A fitted model's guesses for known or invented materials (not first-principles results)

| Crystal | Space group | System | Functional | Remark | Result |
|---|---|---|---|---|---|
| rhombohedral RbSmSe₂(101̄4)/tetragonal bismuth oxyselenide (103) | - | - | ML-r2SCAN+rVV10 with HSE06 band edges | 4f levels left out | VBM of RbSmSe₂ relative to Bi₂O₂Se 0.23 eV |
| MgZrSc2Sn2 | Pmm2 | - | ML-r²SCAN | - | free-carrier plasma frequency 2.46 eV |
| trigonal magnesium bromide (0001)/orthorhombic yttrium orthoferrite (110) stack | - | - | ML-r2SCAN+rVV10 | this method failed a lab check | work of separation (WoS) 0.26 J/m^2 |
| NaSi | C2/c | B on Si's site, in the growth that favours it most | ML-r2SCAN with HSE06 band edges | further charges may be stable | defect formation energy with E_F halfway between the VBM and CBM 1.92 eV |